Estimated by a model fitted to DFT

crystalline InGaZnO4, with Ga and Zn ordered in rows, 1NN complex of H at an interstitial site with a single Mn atom replacing Ga; estimated HSE06; binding energy with pair and constituents neutral: 0.14 eV
monoclinic ZrO2, Al-on-Zr substitution and an extra Cu atom between lattice sites side by side; estimated HSE06; binding energy associated with Al_Zr(-1) + Cu_i(-1) → Al_Zr–Cu_i(-2): 0.46 eV
SiC (F-43m), S migration by the vacancy mechanism, 3C, on C's site, paired with a vacancy of C, charge 0; ML-estimated r2SCAN; migration barrier: 4.13 eV
ferroelectric orthorhombic HfO2, C incorporated on the Hf sublattice paired with an interstitial vanadium atom; surrogate DFT-HSE06 (remark: shallow levels aren't counted); (6-/5-) CTL above the VBM: 5.99 eV
diamond cubic Si, one Sn atom in place of a host Si atom in the first coordination shell of substitutional Pd on the Si site; ML-predicted HSE06; binding energy at E_F = mid-gap: 0.24 eV
CaF2, Hf_i, q = +2, fluorite-type; ML-HSE06; rate-limiting migration barrier: 2.22 eV
alpha-Al2O3 (R-3c), Fe substituting for Al adjacent to Fe at a site normally held by Al; estimated HSE06 (remark: shallow levels aren't counted); +1/0 level, VBM-referenced: 1.07 eV
C (Fd-3m), P on C's site next to Zn on C's site; surrogate HSE06; fixed-charge binding energy (q = -1): 1.58 eV
Ge-I, antimony substituting for germanium paired with a C_i interstitial; estimated HSE06; complex binding energy for total charge -1: 0.55 eV
wurtzite GaN, interstitial F next to interstitial Fe; ML-estimated HSE06; energy released by the reaction F_i(-1) + Fe_i(+1) → F_i–Fe_i(0): 0.95 eV
rock-salt ZrN, In_N–V_N complex; ML-estimated r2SCAN; migration barrier: 4.2 eV
zinc-blende ZnSe (F-43m), Hf_Zn-F_i pair; estimated HSE06; binding energy (positive if they attract) (Hf_Zn(+2) + F_i(-1) → Hf_Zn–F_i(+1)): 1.06 eV